Ga₆₉C₃₁ glass (2.208 g/cm3) by ML-r²SCAN+rVV10 (remark: a learned potential made the glass) -> formation energy E_f 0.3 eV per atom